Estimated by a model fitted to DFT

## Co(10-10) (P6_3/mmc) on SnO2(110) (P4_2/mnm)
ML-estimated r²SCAN+rVV10 results
remark: this method failed a lab check: work of separation
work of separation per unit area: 1.6 J/m2

## Im-3m Na(110) on P-3m1 SrMg2N2(10-11)
ML-estimated r²SCAN+rVV10 results
remark: this method failed a lab check: work of separation
work of separation per unit area: 0.4 J/m2

## V6Si5(010) (Ibam) on AgCoO2(0001) (P6_3/mmc)
ML-estimated r²SCAN+rVV10 results
remark: this method failed a lab check: work of separation
work of separation per unit area: 2.5 J/m2

## Ba2Nb5O9(001) (P4/mmm) on SrTl(110) (Pm-3m)
ML-estimated r²SCAN+rVV10 results
work of separation per unit area: 1.2 J/m2

## Nb3Sn(111) (Pm-3n) on WSi2(110) (I4/mmm)
ML-estimated r²SCAN+rVV10 results
work of separation per unit area: 4 J/m2

## RuO2(110) (P4_2/mnm) on HfRu(100) (Pm-3m)
ML-estimated r²SCAN+rVV10 results
work of separation per unit area: 6.7 J/m2

## Ni2B(110) (I4/mcm) on KHoS2(10-11) (R-3m)
ML-estimated r²SCAN+rVV10 results
remark: this method failed a lab check: work of separation
work of separation per unit area: 1.3 J/m2

## BaCu2S2(100) (Pnma) on CaS(100) (Fm-3m)
ML-estimated r²SCAN+rVV10 results
work of separation per unit area: 1.1 J/m2

## PdCoO2(01-12) (R-3m) on SiO2(100) (P4_12_12)
ML-estimated r²SCAN+rVV10 results
remark: this method failed a lab check: work of separation
work of separation per unit area: 1.9 J/m2

## Im-3m Mo(110) on P6/mmm FeSn(0001)
ML-estimated r²SCAN+rVV10 results
work of separation per unit area: 4.6 J/m2

## Pt2B(10-10) (P6_3/mmc) on LiPb(11-20) (R-3m)
ML-estimated r²SCAN+rVV10 results
work of separation per unit area: 2 J/m2

## Cmcm Fe3Al2Si4(010) on R3m BaTiO3(11-20)
ML-estimated r²SCAN+rVV10 results
remark: this method failed a lab check: work of separation
work of separation per unit area: 1.9 J/m2